# Learned estimates of DFT results

[ML-r2SCAN] ScCo2 on AlGaAs2(110): interface energy = 0.4 J m-2
[ML-r2SCAN] TiSi on AlN(0001): interface energy = 2.2 J m-2
[ML-r2SCAN] NbH₂ on Si(100): interface energy = 1.1 J m-2
[ML-r2SCAN] Ni on ZnO(0001): interface energy = 1.9 J m-2
[ML-r2SCAN] TiZn₂ on ZnO(10-10): interface energy = 0.0 J m-2
[ML-r2SCAN] Rh2Ge on AlN(10-10): interface energy = 2.3 J m-2
[ML-r2SCAN] PtTe₂ on CdS(0001): interface energy = 0.5 J m-2
[ML-r2SCAN] Ti₃Pt on β-Ga₂O₃(001): interface energy = -3.1 J m-2
[ML-r2SCAN] Hf₅Si₃ on SiGe(110): interface energy = 1.0 J m-2
[ML-r2SCAN] ZrGa₂ on AlGaAs₂(001): interface energy = 0.7 J m-2
[ML-r2SCAN] Sc on ZnS(001): interface energy = -3.1 J m-2
[ML-r2SCAN] Cu₂As on CdSe(10-10): interface energy = 0.4 J m-2
[ML-r2SCAN] ScCo₂ on Cd₂SeTe(110): interface energy = 0.3 J m-2
[ML-r2SCAN] ScNiSi on Cd₂SeTe(110): interface energy = 0.2 J m-2
[ML-r2SCAN] Gd on CdTe(110): interface energy = -2.1 J m-2
[ML-r2SCAN] Ni₂Ga₃ on GaSb(110): interface energy = 1.0 J m-2
[ML-r2SCAN] Ti₅Si₃ on GaN(000-1): interface energy = 0.4 J m-2
[ML-r2SCAN] Ti₂Ga on Si(111), with interfacial Te: interface energy = 0.5 J m-2
[ML-r2SCAN] ErSb on α-Ga₂O₃(11-20): interface energy = -3.7 J m-2
[ML-r2SCAN] LuSi on ZnSe(001): interface energy = -0.8 J m-2
[ML-r2SCAN] VIr on SiGe(001): interface energy = 0.6 J m-2
[ML-r2SCAN] Sc5Si3 on c-BN(001): interface energy = 2.6 J m-2
[ML-r2SCAN] Ni5Ga3 on InGaP2(001): interface energy = 0.7 J m-2
[ML-r2SCAN] Yb₃Ge₅ on GaP(100): interface energy = 0.1 J m-2